amorphous hafnium barium niobium oxide (Ba/(Hf+Ba+Nb) = 0.22, Nb/(Hf+Ba+Nb) = 0.17) by ML-r2SCAN+rVV10 (remark: a learned potential made the glass) => energy of formation -3.52 eV atom⁻¹
C4H8F10O2 (P-1) by ML-HSE06 => predicted VBM–CBM gap 8.57 eV
AuNi deposited on amorphous SiO2 by ML-r²SCAN (remark: a learned potential made the glass) => work of separation with slabs frozen at the interface geometry 0.13 J/m²
Al4As6In5Sb3 (I4/mmm) by ML-HSE06 with spin-orbit coupling where it matters, averaged at 300 K, over all directions => direction-averaged hole mass from HSE06 0.36 m₀
NiPt8W2(112) surface (C2/m) by ML-r²SCAN => meta-GGA (r2SCAN) adsorption energy for *H -0.71 eV
O8P2Sr3 (R-3m) by ML-r2SCAN+rVV10 => compression modulus 105 GPa
Co-doped Mo at 850 K by ML-r²SCAN => free energy of solute segregation to grain boundaries -1.02 eV
Mg5Ga2 on CdSe(0001) by ML-r2SCAN with HSE06 band edges (remark: this method failed a lab check) => Φ_Bn -0.48 eV